Estimates for ideal, clean interfaces

Crystal & Theory & Remark & W_sep [J m-2] \\
\hline
antiperovskite Na3OCl(110)/scheelite-type ZrGeO4(112) interface & estimated r²SCAN+rVV10 & - & 0.8 \\
α-Ti3SiC2(10-12)/tetragonal Ag2BaGeS4(110) interface & estimated r²SCAN+rVV10 & this method failed a lab check: work of separation & 1.6 \\
perovskite Ti3AlN(110)/β-W(110) interface & estimated r²SCAN+rVV10 & - & 5.3 \\
hexagonal C(0001)/orthorhombic SrGd2O4(001) interface & estimated r²SCAN+rVV10 & this method failed a lab check: work of separation & 0.3 \\
Im-3m V(100) on P63/mmc Zr(10-10) & estimated r²SCAN+rVV10 & - & 3.8 \\
orthorhombic PtSi(100)/rhombohedral RbDyO2(10-14) interface & estimated r²SCAN+rVV10 & this method failed a lab check: work of separation & 1.6 \\
orthorhombic PtGe(001)/orthorhombic BaSiN2(010) interface & estimated r²SCAN+rVV10 & this method failed a lab check: work of separation & 0.7 \\
NaCl-type LaBi(100)/Cu3Au-type PaIr3(100) interface & estimated r²SCAN+rVV10 & - & 2.7 \\
antifluorite Ir2P(100)/tetragonal PrOCl(001) interface & estimated r²SCAN+rVV10 & this method failed a lab check: work of separation & 1 \\
A15 Nb3Te(110)/hexagonal Ti(0001) interface & estimated r²SCAN+rVV10 & - & 4.6 \\
Fm-3m HfB12(100) on R-3m Sb2Te2Se(0001) & estimated r²SCAN+rVV10 & this method failed a lab check: work of separation & 0.5 \\
tetragonal HfO2(100)/rhombohedral CaSnF6(11-20) interface & estimated r²SCAN+rVV10 & - & 1.1 \\
film of Nb(110) on Ti2N(101) & estimated r²SCAN+rVV10 & this method has passed no lab check, and failed one on pairs that react & 3.6 \\
cubic Laves phase ZrW2(110)/trigonal MgO2H2(0001) interface & estimated r²SCAN+rVV10 & this method failed a lab check: work of separation & 1.1 \\
Fd-3m NdMg2(111) on P21/c Co2Al9(101) & estimated r²SCAN+rVV10 & - & 2.7 \\
α-W(110)/trigonal MgAl2C2(0001) interface & estimated r²SCAN+rVV10 & this method failed a lab check: work of separation & 2.5 \\
L12 CuAu3(111)/hexagonal TaS2(0001) interface & estimated r²SCAN+rVV10 & - & 1 \\
cubic Fe(110)/β-ThCl4(001) interface & estimated r²SCAN+rVV10 & this method failed a lab check: work of separation & 0.8 \\
β-ZrMo2O8(11-1)/tetragonal ZnF2(110) interface & estimated r²SCAN+rVV10 & - & 0.8 \\
trigonal NiTe2(0001)/orthorhombic AuSn4(110) interface & estimated r²SCAN+rVV10 & - & 0.6 \\
P63/mmc Ti3SiC2(0001) on Cmcm CaPtO3(110) & estimated r²SCAN+rVV10 & this method failed a lab check: work of separation & 7.3 \\
I-4 Cu2ZnSnS4(100) on P-31m SrSb2O6(10-12) & estimated r²SCAN+rVV10 & - & 0.9 \\
bcc Cr(110)/orthorhombic K2S3(100) interface & estimated r²SCAN+rVV10 & this method failed a lab check: work of separation & 2.6 \\
orthorhombic Al2TiO5(010)/rhombohedral GaF3(10-14) interface & estimated r²SCAN+rVV10 & - & 1.8 \\
Pm-3m HoHg(100) on I4mm BaSrTi2O6(110) [perovskite (100)] & estimated r²SCAN+rVV10 & this method failed a lab check: work of separation & 2.9 \\
hexagonal AlN(11-20)/tetragonal Ba3SiO5(001) interface & estimated r²SCAN+rVV10 & - & 1.3 \\
I-4 Ni3P(100) on R-3m B6P(10-11) & estimated r²SCAN+rVV10 & this method failed a lab check: work of separation & 3.5 \\
trigonal SiTe2(10-10)/tetragonal Co2B(101) interface & estimated r²SCAN+rVV10 & - & 2.5 \\
monoclinic Ni3Sn4(100)/orthorhombic Bi2SiO5(100) interface & estimated r²SCAN+rVV10 & this method failed a lab check: work of separation & 1.4 \\
pyroxene-type BiGaO3(010)/monoclinic Nb2O5(100) interface & estimated r²SCAN+rVV10 & - & 0.4 \\
Fd-3m LaPt2(100) on P21/c Pd7Se2(10-1) & estimated r²SCAN+rVV10 & - & 3.4 \\
orthorhombic Y4C5(110)/SiO2(110) [I-42d] interface & estimated r²SCAN+rVV10 & this method failed a lab check: work of separation & 2.2 \\